Estimates from a network trained on simulations for materials that may not exist (not simulated directly):

With ML-r2SCAN+rVV10, we obtain for hexagonal Au2ThBr4Cl2 (space group #176) a hole mass of 1.94 m_e.